crystal	functional	ideal work of separation (unrelaxed) [J/m2]
Pt3Sn(111)/single-layer BiOI junction	ML-r2SCAN+rVV10	0.38
monolayer HfSe2 on Ta(110)	ML-r2SCAN+rVV10	1.86